However they are worded, all statements below give machine-learned estimates of the named method's results, not calculations or measurements. Some random noise has been added.

In the case of Br on the Si sublattice paired with the Co_i defect at nearest-neighbour distance in Si, the neutral-pair binding energy from ML-predicted HSE06 is 1.7 eV.
We consider a single Nb atom replacing Ge with one Be atom in place of a host Ge atom as its nearest neighbour in Ge, for which the ML-predicted HSE06 neutral complex binding energy is about 0.6 eV.
Result for an interstitial Co atom immediately neighbouring the S-on-Si substitution in Si (Fd-3m), ML-predicted HSE06 level, neutral complex binding energy: about 1.2 eV.
What does ML-predicted HSE06 give for the neutral-pair binding energy of the nearest-neighbour pair of Hf substituting for Ge and Zn substituting for Si in SiGe (F-43m)? 0.2 eV.
The ML-predicted HSE06 value of the interstitial-to-cluster binding energy for the Cl interstitial held at a dopant-vacancy complex of composition SbV in Si (Fd-3m) (remark: all defects neutral) is about 3.3 eV.
This section concerns the nearest-neighbour configuration of Zn at an interstitial site and an extra F atom between lattice sites in SiGe (F-43m), whose neutral complex binding energy in ML-predicted HSE06 is 1.1 eV.
The value we adopt for the ML-predicted HSE06 complex binding energy (sum of the two neutral formation energies minus that of the neutral pair) of a single H atom replacing Ge with Mg substituting for Si as its nearest neighbour in SiGe, ordered as zinc blende (the real alloy is random) is 2.67 eV.
The entry for SiGe with substitutional In on the Ge site sitting right next to Be on the Si sublattice (remark: all defects neutral) records the ML-predicted HSE06 pairwise binding energy as 0.4 eV.
At the ML-predicted HSE06 level, the neutral complex binding energy for interstitial F in the first coordination shell of Ag occupying one Ge site in Ge is about 1.02 eV.
The binding energy (neutral pair relative to its separate neutral parts, positive if bound) that ML-predicted HSE06 assigns to the first-neighbour pair formed by a single vanadium interstitial and an interstitial Mo atom in silicon is 1.1 eV.
Within the ML-predicted HSE06 approximation, the vacancy-dopant cluster binding energy (amount by which the neutral cluster lies below all its isolated neutral parts) for a vacancy decorated with three B and one Zn on adjacent substitutional sites in silicon takes the value 3.77 eV.
Result for a cluster of two Se substituted next to a vacancy in Ge (Fd-3m) after capturing an interstitial Ag atom (remark: all defects neutral), ML-predicted HSE06 level, binding energy of the added interstitial: 2.9 eV.
System: the B_i defect bound to a vacant site bordered by three Ga in substitutional positions in Si (remark: all defects neutral); functional: ML-predicted HSE06; interstitial trapping energy: 4.5 eV.
In the case of a pair of adjacent defects in Si comprising a substitutional Ge atom and the Ti_i defect, the binding energy (separated minus paired, all defects neutral) from ML-predicted HSE06 is about 0.0 eV.
In ML-predicted HSE06, the defect-defect binding energy associated with one C atom in an interstitial position with Mn on a host lattice site as its nearest neighbour in Ge (remark: all defects neutral) is 2.56 eV.
Property: defect-defect binding energy; system: a substitutional B atom immediately neighbouring the Hf_Si substitutional defect in Si (Fd-3m) (remark: all defects neutral); ML-predicted HSE06 value: 1.05 eV.
